# Learned estimates of DFT results

Calculations on Y₃Ag₄AlS₈ [C2/m, No. 12] with ML-r2SCAN+rVV10 yield a conduction-band effective mass of 0.44 m_e.
Calculations on ordered YSn₀.₅Ge₀.₅F₇ [P2₁/c, No. 14] with ML-r2SCAN+rVV10 yield an incompressibility of 52 GPa.